ML-r2SCAN meta-GGA gives Sc₆N₅Ag in Immm an elastic constant (C12) of 93 GPa.
ML-r2SCAN meta-GGA predicts that Ti₂Zn₁₄Ni₇C₂₉ in P3̄ has a resistivity times mean free path along worst axis of 208 ×10⁻¹⁶ Ω m².
ML-r2SCAN meta-GGA predicts that Y₄Sc₂GaAu₆ in Pmc2₁ has a colour CIELAB (L*) of 76.9.
ML-r2SCAN meta-GGA gives magnesium molybdate in C2/m a transverse sound speed of 3.04 km/s.
ML-r2SCAN meta-GGA predicts that PrCuSi in P6₃/mmc has a resistivity times mean free path along worst axis of 63 ×10⁻¹⁶ Ω m².
ML-r2SCAN meta-GGA predicts that Ba₅Mg₄Au₄ in I4/m has an interband ε2 (2 eV) of 12.2.
ML-r2SCAN meta-GGA predicts that Sr₄La₃Pr₃Sn₄Sb₂ in I4/mcm has a cohesive energy with spin-orbit coupling of 3.92 eV/atom.
ML-r²SCAN+rVV10 and PBEsol+U gives Cs2MnSnS4 in P-1 a refractive index of 2.08.
ML-r2SCAN meta-GGA predicts that NbVSn6 in P4/mmm has a states at the Fermi level of 0.418 per eV per atom.
ML-r2SCAN meta-GGA predicts that Co₂Ga₂SbP in P3m1 has a Debye temperature of 353 K.
ML-r2SCAN meta-GGA predicts that Ba3Zn3Sn8 in Immm has a permittivity at 633 nm (ε2) of 22.3.
ML-r2SCAN meta-GGA gives La3Cu7SiIr2 in Pmmn a universal anisotropy index of 0.45.
ML-r2SCAN meta-GGA predicts that CaSrO4 in Pmm2 has an estimated least direct gap of 3.61 eV.
ML-r2SCAN meta-GGA gives ZrRh3Ir4 in P4/mmm a lowest plasmon of 13.1 eV.
ML-r²SCAN+rVV10 predicts that amorphous Si68P17B15 oxide (remark: a learned potential made the glass) has a mean bond length of 1.574 Å.
ML-r²SCAN+U shifted to the HSE06 gap predicts that GaMoTiO₆ in P4₂nm has a refractive index at 589 nm (across c) of 2.68.